Values estimated by a neural network for materials that may not exist (not simulated directly):

We ran ML-r²SCAN+rVV10 on orthorhombic CsCoYSe$_3$ (space group Cmcm) and found that its frequency of the uppermost LO branch as q → 0 is 256 1/cm.
We ran ML-r²SCAN on orthorhombic Gd$_5$Ta$_3$Se$_2$O$_{10}$ (space group Cmc2$_1$) and found that its frequency of the uppermost LO branch as q → 0 is 717 1/cm.
We ran ML-r²SCAN on rhombohedral Ba$_4$PdO$_6$ (space group R$\bar{3}$c) and found that its frequency of the uppermost LO branch as q → 0 is 514 1/cm.
We ran ML-r²SCAN+rVV10 on tetragonal CaPbF$_4$ (space group P4/mmm) and found that its frequency of the uppermost LO branch as q → 0 is 402 1/cm.
When tetragonal YTOS (space group I4/mmm) is calculated with ML-r²SCAN, the frequency of the uppermost LO branch as q → 0 is 1001 1/cm.
We ran ML-r²SCAN on rhombohedral barium orthoborate (space group R$\bar{3}$c) and found that its frequency of the uppermost LO branch as q → 0 is 1287 1/cm.
We ran ML-r²SCAN+U on Tb2Ni(SO4)2(TeO3)2 (space group P-1) and found that its frequency of the uppermost LO branch as q → 0 is 1227 1/cm.
We ran ML-r²SCAN+rVV10 on orthorhombic niobium oxytrifluoride (space group Cmcm) and found that its frequency of the uppermost LO branch as q → 0 is 988 1/cm.
We ran ML-r²SCAN+rVV10 on monoclinic LaB$_3$S$_6$ (space group P2$_1$/m) and found that its frequency of the uppermost LO branch as q → 0 is 825 1/cm.
When Zn3Ga2Se6 (space group C2) is calculated with ML-r²SCAN+rVV10, the frequency of the uppermost LO branch as q → 0 is 277 1/cm.
When SrGe7As10 (space group P1) is calculated with ML-r²SCAN, the frequency of the uppermost LO branch as q → 0 is 294 1/cm.
When Cu[B(OH)4]I (space group P1) is calculated with ML-r²SCAN, the frequency of the uppermost LO branch as q → 0 is 3632 1/cm.
When monoclinic In$_3$Ga$_3$Sb$_4$P$_2$ (space group Cm) is calculated with ML-r²SCAN+rVV10, the frequency of the uppermost LO branch as q → 0 is 341 1/cm.
We ran ML-r²SCAN+rVV10 on orthorhombic Ca$_2$BeP$_2$ (space group Cmc2$_1$) and found that its frequency of the uppermost LO branch as q → 0 is 570 1/cm.
When monoclinic Cu$_2$HgSiOS$_3$ (space group Cm) is calculated with ML-r²SCAN+rVV10, the frequency of the uppermost LO branch as q → 0 is 795 1/cm.
When monoclinic Dy$_2$PdGeO$_6$ (space group C2/c) is calculated with ML-r²SCAN, the frequency of the uppermost LO branch as q → 0 is 782 1/cm.
When Rb2TlBr3 (space group Pnma) is calculated with ML-r²SCAN+rVV10, the frequency of the uppermost LO branch as q → 0 is 140 1/cm.
We ran ML-r²SCAN+rVV10 on hexagonal K$_5$NaCl$_6$ (space group P$\bar{6}$) and found that its frequency of the uppermost LO branch as q → 0 is 225 1/cm.
When cubic Ca$_3$ZnTe$_4$ (space group P$\bar{4}$3m) is calculated with ML-r²SCAN+rVV10, the frequency of the uppermost LO branch as q → 0 is 233 1/cm.
We ran ML-r²SCAN+U on monoclinic Ag$_2$NiGeF$_8$ (space group P2/m) and found that its frequency of the uppermost LO branch as q → 0 is 658 1/cm.
When monoclinic Sr$_8$CaMn$_7$O$_{16}$ (space group P2/c) is calculated with ML-r²SCAN+U, the frequency of the uppermost LO branch as q → 0 is 549 1/cm.
We ran ML-r²SCAN on rhombohedral Y$_6$SO$_{12}$ (space group R$\bar{3}$) and found that its frequency of the uppermost LO branch as q → 0 is 807 1/cm.
When BeO (space group F-43m) is calculated with ML-r²SCAN, the frequency of the uppermost LO branch as q → 0 is 1076 1/cm.
We ran ML-r²SCAN on RbLi2Ga2B3S9 (space group P-1, #2) and found that its frequency of the uppermost LO branch as q → 0 is 788 1/cm.